Neural-network predictions for real and hypothetical materials (not first-principles results):

- CaSnV2O8 (C2/c, monoclinic): ML-r2SCAN optical dielectric constant 3.74
- ZnCd2S3 (Cmc2_1, orthorhombic): ML-r2SCAN electronic part of the relative permittivity at the r²SCAN level 5.44
- CaMg3Cd8Se8S4 (P2_1, monoclinic): ML-r2SCAN optical dielectric constant 5.20
- SrCr(PO4)2 (C2/m): ML-HSE06 optical dielectric constant 3.77